Task: estimate the ML-r2SCAN with HSE06 band edges result for a Zr3Si2 contact to AlN(0001) (remark: this method failed a lab check).
Answer: electron barrier 2.15 eV

Q: What does ML-r2SCAN with HSE06 band edges give for HfPd3 on H-terminated diamond(111) (remark: this method failed a lab check)?
A: The electron barrier is 4.60 eV.